Estimated by a model fitted to DFT

We ran surrogate r2SCAN+rVV10 on Fm-3m Cs2PbCl6(100) on I4/mmm CaO2(001) and found that its interfacial work of separation is 0.2 J/m2. When the I-4 ZnIn2Se4(100)/P-4m2 Si3Ge(110) [diamond structure (100)] interface is calculated with surrogate r2SCAN+rVV10, the interfacial work of separation is 1.18 J/m2. When P63/mcm Sc5Si3(10-10) on R-3m Ca2AsI(0001) is calculated with surrogate r2SCAN+rVV10 (remark: this method failed a lab check: work of separation), the interfacial work of separation is 0.48 J/m2. We ran surrogate r2SCAN+rVV10 on the Fm-3m Ir2P(110)/Pm-3m TiTc(110) interface and found that its interfacial work of separation is 4.93 J/m2. When the F-43m CdTe(111)B/P-3m1 CaMg2Sb2(0001) interface is calculated with surrogate r2SCAN+rVV10, the interfacial work of separation is 0.84 J/m2. When the Im-3m W(111)/P6_3/mmc Ti3Al(10-10) interface is calculated with surrogate r2SCAN+rVV10, the interfacial work of separation is 5.08 J/m2. We ran surrogate r2SCAN+rVV10 on the C2/m Ta2Te3(20-1)/Pbam Pb3O4(100) interface (remark: this method failed a lab check: work of separation) and found that its interfacial work of separation is 0.35 J/m2. When I4/m Nb4N5(100) on P4/mcc NbTe4(100) is calculated with surrogate r2SCAN+rVV10, the interfacial work of separation is 1.07 J/m2. When the Pm-3m TiIr3(100)/P-42_1c Pd4Se(110) interface is calculated with surrogate r2SCAN+rVV10, the interfacial work of separation is 4.57 J/m2. When Tl(0001) deposited on Re-terminated ReB2(0001) is calculated with surrogate r2SCAN+rVV10 (remark: this method has passed no lab check, and failed one on pairs that react), the interfacial work of separation is 2.12 J/m2. When the Fm-3m Yb(111)/P6_3/mmc Hf(0001) interface is calculated with surrogate r2SCAN+rVV10, the interfacial work of separation is 2.43 J/m2. We ran surrogate r2SCAN+rVV10 on the I4/mmm TiAl3(001)/Fm-3m RbI(110) interface (remark: this method failed a lab check: work of separation) and found that its interfacial work of separation is 0.47 J/m2. We ran surrogate r2SCAN+rVV10 on the Pm-3m LaMg(100)/I4/mmm WSi2(001) interface and found that its interfacial work of separation is 3.04 J/m2. When Pb(111) deposited on BaF2(111) is calculated with surrogate r2SCAN+rVV10 (remark: this method failed a lab check: a work of adhesion's change between two substrates), the interfacial work of separation is 0.31 J/m2. When I4/mcm Ta2Ni(211) on P63mc GaN(10-10) is calculated with surrogate r2SCAN+rVV10 (remark: this method failed a lab check: work of separation), the interfacial work of separation is 3.51 J/m2. When the Fm-3m Co2FeAl(100)/P-3m1 SrMg2Sb2(0001) interface is calculated with surrogate r2SCAN+rVV10 (remark: this method failed a lab check: work of separation), the interfacial work of separation is 2.1 J/m2. We ran surrogate r2SCAN+rVV10 on La(001) on VC(001) (rock salt structure) (remark: this method has passed no lab check, and failed one on pairs that react) and found that its interfacial work of separation is 2.34 J/m2. We ran surrogate r2SCAN+rVV10 on Pm-3n V3Si(110) on P6/mmm NbAu2(10-11) and found that its interfacial work of separation is 4.19 J/m2. When Au(001) deposited on Ti-terminated Ti3AlC2(0001) is calculated with surrogate r2SCAN+rVV10 (remark: this method has passed no lab check, and failed one on pairs that react), the interfacial work of separation is 4.34 J/m2. When Pm-3m PdCu3(100) on P63/mmc Ru(0001) is calculated with surrogate r2SCAN+rVV10, the interfacial work of separation is 3.96 J/m2. When the Cmcm TiSi2(021)/P2_1/m NbSe3(10-1) interface is calculated with surrogate r2SCAN+rVV10, the interfacial work of separation is 0.73 J/m2. When the Fd-3m LaNi2(111)/P6_3/mmc Li3As(0001) interface is calculated with surrogate r2SCAN+rVV10 (remark: this method failed a lab check: work of separation), the interfacial work of separation is 1.41 J/m2. We ran surrogate r2SCAN+rVV10 on the Fm-3m Al(100)/Pa-3 MgTe2(100) interface (remark: this method failed a lab check: work of separation) and found that its interfacial work of separation is 0.59 J/m2. When the F-43m NiMnSb(110)/C2/c Cu6Sn5(100) interface is calculated with surrogate r2SCAN+rVV10, the interfacial work of separation is 1.9 J/m2.